Predictions of a model fitted to DFT:

* O6RuSbY (P312): ML-r2SCAN shifted to the HSE06 gap n(0) 2.2
* Br4I2Rb2Th (Cccm): ML-r2SCAN+rVV10 shifted to the HSE06 gap n(0) 1.8
* As2Ca2O8Sr (R-3m): ML-r2SCAN shifted to the HSE06 gap n(0) 1.8
* Cl6GeNaY (P-31c): ML-r2SCAN+rVV10 shifted to the HSE06 gap n(0) 1.9
* HgSe2SiSn2Te2 (C2): ML-r2SCAN shifted to the HSE06 gap n(0) 3.8
* BaMoO6Pa (P-31c): ML-r2SCAN shifted to the HSE06 gap n(0) 2.1
* AgBr11Ca2Na2Yb2 (Immm): ML-r2SCAN+rVV10 shifted to the HSE06 gap n(0) 1.8
* Cl15Se6Si (Im-3m): ML-r2SCAN shifted to the HSE06 gap n(0) 2.3
* CKO5V (Pmn21): ML-r2SCAN shifted to the HSE06 gap n(0) 1.8
* C17H13BrN2O (P-1): ML-r2SCAN+rVV10 shifted to the HSE06 gap n(0) 1.9
* Cl4CsI4RbZr (C2/m): ML-r2SCAN+rVV10 shifted to the HSE06 gap n(0) 2.0
* Cu2FeGeSe4 (I-42m): ML-r2SCAN shifted to the HSE06 gap n(0) 3.1
* Ca4Hg5P5Sb5Sr6 (R3m): ML-r2SCAN shifted to the HSE06 gap + SOC n(0) 3.6
* Cl2Se8Zn9 (P42/nmc): ML-r2SCAN+rVV10 shifted to the HSE06 gap n(0) 2.3
* CsRbSn3 (Cmc21): ML-r2SCAN+rVV10 shifted to the HSE06 gap n(0) 3.5
* MgO4Tl2 (P42/mbc): ML-r2SCAN shifted to the HSE06 gap n(0) 2.3